Formula; Symmetry; Theory; Absorption cross section per unit volume of a small sphere in water from 400 to 700 nm [μm²/μm³]
AlHf₂Ni₉; P4/mmm, #123; ML-DFT (r2SCAN); 10.8